Within ML-r2SCAN, GeHf [No. 71] is found to have a formation energy per atom of -0.64 eV per atom.
BiPdSc [No. 216] was studied in ML-SCAN, where its formation energy per atom equals -0.91 eV per atom.
Within ML-r2SCAN, HfO6Sn2Zr [No. 9] is found to have a formation energy per atom of -2.74 eV per atom.
BiO40Ta7TcV7 [No. 8] was studied in ML-r2SCANh, where its formation energy per atom equals -2.64 eV per atom.
Sb3SeU5 [No. 193] was studied in ML-PBEsol, where its formation energy per atom equals -0.32 eV per atom.
Within ML-r2SCAN+rVV10, Tl4InSi3Te9 [Cmm2] is found to have a formation energy per atom of -0.24 eV per atom.
CuErI6Rb2 [No. 2] was studied in ML-r2SCAN+rVV10, where its formation energy per atom equals -1.37 eV per atom.
Within ML-r2SCAN, Ge2Nb13Pt18Rh3 [No. 123] is found to have a formation energy per atom of -0.65 eV per atom.
Br6HfMg [No. 148] was studied in ML-r2SCAN+rVV10, where its formation energy per atom equals -1.62 eV per atom.
Within ML-r2SCAN, C2CaEuO6 [No. 148] is found to have a formation energy per atom of -2.40 eV per atom.
H2KO3P [No. 14] was studied in ML-r2SCAN, where its formation energy per atom equals -1.71 eV per atom.
Within ML-r2SCAN+rVV10, Br17Rb3STa6 [No. 33] is found to have a formation energy per atom of -1.31 eV per atom.